{"formula": "BaNb4O6(001) [P4/mmm]/RbTbSe2(0001) [R-3m] interface", "xc": "ML-r2SCAN+rVV10", "remark": "this method failed a lab check", "work of separation [J/m²]": 0.3}
{"formula": "aluminum tetraoxycarbide (010) [Cmc21]/aluminum nitride (10-10) [P63mc] interface", "xc": "ML-r2SCAN+rVV10", "remark": "this method failed a lab check", "work of separation [J/m²]": 1.9}
{"formula": "potassium nickel trifluoride (100) [Pm-3m]/gallium arsenide (110) [F-43m] interface", "xc": "ML-r2SCAN+rVV10", "remark": "this method failed a lab check", "work of separation [J/m²]": 0.6}
{"formula": "C2/m SrBi2O4(100) on P3121 GeO2(10-10)", "xc": "ML-r2SCAN+rVV10", "remark": "this method failed a lab check", "work of separation [J/m²]": 1.1}